# A fitted model's guesses for materials that may not exist (not calculations)

Compound, Functional, VBO (TiS2 relative to TiO2) [eV]
"trigonal TiS2(0001) on top of TiO2(100) (P42/mnm), lattice match 2", ML-r2SCAN+rVV10 with HSE06 band edges, 2.12